These calculated values have been blurred a little, so none is exact

According to approximate r2SCAN, mobile interstitial Na carrying total charge +1 in Ga2O3 (β-phase) has a long-range migration barrier (along [0 1 0]) of 0.08 eV.

At the approximate HSE06 level, the nearest-neighbour pair of the Ti_Hf substitutional defect and substitutional Al on the Hf site in baddeleyite-type HfO2 shows a binding energy of the 0 complex of 0.28 eV.

According to approximate HSE06, a complex of a Ca_Al substitution and a Ti atom occupying an Al site in α-Al2O3 has a binding energy for Ca_Al(0) + Ti_Al(+1) → Ca_Al–Ti_Al(+1) of 0.33 eV.

According to approximate r2SCAN, Sb on interstitial sites [+1] in Ge (space group Fd-3m) (diamond-cubic) has a diffusion barrier (in all three dimensions) of 0.87 eV.

At the approximate HSE06 level, gallium in place of one zirconium atom next to tantalum replacing a zirconium atom in monoclinic ZrO2 (remark: some electrons of Ga_Zr–Ta_Zr(-3) may be the host's own) shows a ε(-1/-3) above the valence band maximum of 5.32 eV.

At the approximate HSE06 level, one H atom in an interstitial position as a nearest neighbour of one Sn atom in place of a host Ga atom in ZB GaAs shows a binding energy when E_F lies at the valence band's top of -0.03 eV.

At the approximate HSE06 level, a nearest-neighbor pair of Be at a B site and substitutional Be on the B sublattice in h-BN (space group P63/mmc) shows a -1/-2 ionization level above the VBM of 1.9 eV.

According to approximate HSE06, O at an interstitial site adjacent to one Ga atom in place of a host Si atom in 4H-SiC has an energy lowering upon pairing, Ga_Si(-1) + O_i(+1) → Ga_Si–O_i(0) of 0.76 eV.

According to approximate HSE06, a Ge_Si substitution paired with a H_i interstitial in alpha-quartz SiO2 has a binding energy, neutral complex from neutral partners of 0.57 eV.

At the approximate HSE06 level, B on Al's site next to Y on Al's site in wurtzite AlN (space group P63mc) shows a binding energy evaluated at the conduction band's bottom of 0.56 eV.

According to approximate HSE06, Li on Zn's site next to Si on Zn's site in wurtzite ZnO (space group P63mc) (remark: a level of Li_Zn(0) may be missing; Li_Zn probably holds its hole too weakly here) has a binding energy (positive if they attract) (between neutral defects) of 2.94 eV.

At the approximate HSE06 level, a hydrogen atom at an interstitial site beside a hydrogen atom at an interstitial site in rhombohedral LaAlO3 shows a +2/0 charge-state transition energy above the VBM of 2.95 eV.

According to approximate HSE06, a vacancy on the tungsten site beside an O_Se substitution in 2H-WSe2 has a location of ε(0/-1) above the valence band edge of 0.19 eV.

At the approximate HSE06 level, a complex of a single La atom replacing Zr and the N-on-O substitution at nearest-neighbour separation in ZrSiO4 (space group I41/amd) shows a binding energy of the +1 complex of 0.52 eV.